These calculated values have been blurred a little, so none is exact

Within approximate HSE06 hybrid DFT, Al on Si's site next to interstitial Si in diamond cubic Si in Fd-3m (remark: Al_Si–Si_i(+2) has rearranged away from the named sites; Al_Si–Si_i(+1) has rearranged away from the named sites) is found to have an ε(2+/1+) − E_v of -0.26 eV.
Within approximate HSE06 hybrid DFT, Ca_{Al}–v_{Al} in aluminum nitride (remark: the host may rearrange around Ca_Al–v_Al(0); the host may rearrange around Ca_Al–v_Al(-1); Ca_Al–v_Al can rearrange into a lower defect) is found to have an E_c − ε(0/1−) of 3.61 eV.
Within approximate r2SCAN meta-GGA, Ru diffusing interstitially in hexagonal boron nitride in P6_3/mmc, no. 194 (q=+2) is found to have a migration energy barrier E_m parallel to the (0 0 1) plane of 3.05 eV.
Within approximate HSE06 hybrid DFT, Na on Zn's site next to a vacancy of Zn in wurtzite ZnO in P63mc is found to have an ε(2−/3−) − E_v of 2.05 eV.
Vacancy-assisted diffusion of substitutional Se on Si sites in 4H-silicon carbide in P6_3mc, no. 186 (q=-2) was studied in approximate r2SCAN meta-GGA, where its migration energy barrier E_m parallel to the (0 0 1) plane equals 5.14 eV.
Within approximate HSE06 hybrid DFT, Lu_{Hf}–v_{O} in baddeleyite-type hafnium oxide is found to have a binding energy for (Lu_{Hf}-v_{O})^2- formed from Lu_{Hf}^1- + v_{O}^1- (isolated defects minus complex) of -0.31 eV.
S_{P}–v_{P} in indium phosphide was studied in approximate HSE06 hybrid DFT, where its binding energy for E_F at midgap (isolated defects minus complex) equals -0.24 eV.
C_{Si}–Sn_{Si} in α-quartz silica was studied in approximate HSE06 hybrid DFT (remark: the host may rearrange around C_Si–Sn_Si(-2); some electrons of C_Si(-2) may be the host's own; the host may rearrange around C_Si(-2)), where its binding energy for E_F at the CBM (isolated defects minus complex) equals 2.65 eV.
Within approximate r2SCAN meta-GGA, O diffusing interstitially in β-silicon nitride in P6_3/m, no. 176 (q=0) is found to have an energy barrier for migration along [0 0 1] of 0.93 eV.
Ag migration by the interstitial mechanism in BAs in F-43m (zinc-blende, charge +1) was studied in approximate r2SCAN meta-GGA, where its energy barrier for three-dimensional migration equals 1.03 eV.
Within approximate HSE06 hybrid DFT, S_{N}–v_{N} in gallium nitride is found to have an ε(1+/0) − E_v of 2.16 eV.
V_{Si}–H_{i} in hafnium silicate in I4_1/amd, no. 141 was studied in approximate HSE06 hybrid DFT (remark: the host may rearrange around v_Si–H_i(0); v_Si can rearrange into a lower defect), where its binding energy for (v_{Si}-H_{i})^0 formed from v_{Si}^1- + H_{i}^1+ (isolated defects minus complex) equals 3.09 eV.